Estimates, from a fitted model

# ML-estimated formation enthalpy [eV/atom]
K$_2$TeCl$_4$ -1.51
MnSb$_2$ -0.13
GeHo6MgO12 -3.58
Pd$_2$Mn$_3$ -0.31
SnH 0.15
RbBrF$_4$ (I4/mcm) -1.68
PtNb -0.62
Zn2SeO4 -1.45
Zn$_6$Ta -0.09
Co$_2$Sr$_3$ 0.09
Fe2Hf2O7 (Fd-3m) -2.84
La$_{0.85}$Ce$_{0.15}$N$_{0.94}$ -1.59
WGd$_2$O$_6$ -3.23
InBa$_2$F$_7$ -3.65
NbAl$_{1.44}$Cu$_{0.56}$ -0.44
CrS$_3$ -0.63
Na6SmSb3 -0.65
Pt$_7$Y$_2$ -0.85
MgTb$_2$O$_4$ -3.61
BaSiSe$_3$ -1.40
GaCO$_2$ -1.47
La0.96PbBr0.3O2.7 -2.45
GaLuO$_3$ -3.11
CdO$_4$Se -1.09